Estimates for ideal, clean interfaces

compound  theory  remark  W_sep [J m⁻²]
I4/m Ti5Se4(100) on F-43m GaAs(110)  ML-r2SCAN+rVV10  this method failed a lab check: work of separation  0.4
film of GaAs(111)A [F4̄3m] on AlAs(111)A [F4̄3m]  ML-r2SCAN+rVV10  -  1.7
film of Na(100) [Im3̄m] on BaSnO₃(110) [Pm3̄m]  ML-r2SCAN+rVV10  this method failed a lab check: work of separation  1.2
film of V₂B₃(010) [Cmcm] on ZnGa₂O₄(100) [Fd3̄m]  ML-r2SCAN+rVV10  this method failed a lab check: work of separation  3.5